Machine-learning estimates for known or invented materials (not first-principles results).

At the ML-r2SCAN, quasi-harmonic to first order level, K₂Al₂Sb₂O₉ (P3̄c1) shows a mean linear thermal expansion at 300 K by r2SCAN of 8.7 10⁻⁶/K.
At the ML-r2SCAN+rVV10 level, Na2SrSb4O12 (R-3) shows a bulk modulus of 83 GPa.
According to ML-r²SCAN, La9Ta4Pd2O18 (Cmme) has a bulk modulus of 143 GPa.
At the ML-r²SCAN level, the Sc₆Cu₁₇Al₇ (111) surface (Fm3̄m) shows a work function of 3.92 eV.